Estimates, from a fitted model

Each compound, then its ML-estimated bandgap [electron volts]
K0.8Fe1.52B0.08Se2 = 0.72
InO3Sc = 4.1
Al2Te2Se = 2.3
DyH3 = 2.6
La3NiAlSe7 = 1.4
YSbSe2O8 = 4.2
PbHgS3 = 1.5
Ca4Tb2Ti8O23 = 3.3
Eu2Pb2O7 = 2.5
BaLiPS4 = 3.8
Hg7.49Cd0.01As4Cl6 = 1.8
GeO0.65S0.35 = 1.9
Ga2Ag2Se3O = 1.9
MgSiN0.02As1.98 = 1.9
NbAg3Te4 = 1.4
Sc2Tl4Ru8WO28 = 0.56
ZnCrBiTe4 = 0.33
SnHg2S4 (Pnma, #62) = 2.0
Tl6Cu0.95Co0.05Te2O10 = 2.3
Zr0.71Ti0.29S3 = 1.6
PrGdO3 (Pnma, #62) = 5.3
Cs3Zr0.04Hf1.96P5S18 = 2.8
Cs5Te12P5 = 1.3
YAsSe2O = 1.2
LiAl(IO3)4 (P-1, #2) = 4.4
Zn0.96Cd0.04Se = 2.6
Bi0.61La0.39VO4 = 2.6
Ag0.95Cu0.05BiSe1.2S0.4Te0.4 = 0.41
CaW1.06Mo0.94O5 (P21/c) = 0.77
S0.15Te0.85 = 0.62
Ga0.95Al0.05Sb = 0.78
LiTaS2O9 = 4.5